The following values are all machine-learning estimates of the named functional's results, rather than calculations or measurements. Some random noise has been added.

Q: What is the ML-predicted r²SCAN dopant segregation energy (best interface site relative to the semiconductor interior, negative if the interface is preferred) for interstitial Cr at the interface of Si (100) with an overlayer of LaGa2 (remark: an idealized interface)? A: -1.2 eV.
Evaluating the separation energy per unit area (after relaxation, impurity kept on the side that minimizes the energy) for Y (0001) on Ta-ended Ta2B (001) with 1.2e15 Mn atoms per square centimetre where the two meet (remark: this method has passed no lab check, and failed one on pairs that react) with ML-predicted r²SCAN+rVV10 gives 4.18 J/m2.
Note that the ML-predicted HSE binding energy of the complex for neutral defects (positive if bound) for the sodium–nitrogen complex (NaGe–NO) in tetragonal GeO2 is 0.69 eV.
The ML-predicted HSE prediction for the binding energy (energy released when two neutral defects form a neutral pair) of a pair of adjacent defects in WSe2 monolayer comprising Sn occupying one W site and one Zr atom in place of a host W atom is about 1.1 eV.
With ML-predicted r²SCAN, the relaxed separation energy per unit area for C-ended WC (0001) coated with Cu (001), with Cl at a coverage of 0.25 ML at the boundary (remark: not checked against measurements) is 1.8 J/m2.
Modelling the H_i defect bound to the vacancy-dopant cluster B4V in diamond-cubic Ge (Fd-3m) (remark: all defects neutral) with ML-predicted HSE, one finds that the binding energy of the added interstitial is 2.8 eV.
If ML-predicted r²SCAN+rVV10 is used for the Bi (0001)-on-B-ended HfB2 (0001) interface carrying 1.14 ML of B (remark: this method has passed no lab check, and failed one on pairs that react), the resulting work of adhesion (energy per area to part the interface into relaxed surfaces, leaving the impurity where the energy is lower) is about 0.3 J/m2.
Next is the hydrogen-tantalum pair (H_O–Ta_Al) in alpha-Al₂O₃, where ML-predicted HSE puts the complex binding energy for neutral pair from neutral constituents (positive if bound) at 2.4 eV.
When the first-neighbour pair formed by an extra B atom on the monolayer and a single Re atom replacing W in WSe2 monolayer is treated with ML-predicted HSE, the neutral-pair binding energy is 1.8 eV.
